BaZnHf2N4 [Cmcm] by ML-DFT-r2SCAN => effective mass of electrons 0.5 m₀
Al3 Cs4 F24 Ga3 Rb2 [No. 166] by ML-DFT-r2SCAN => effective mass of electrons 0.5 m₀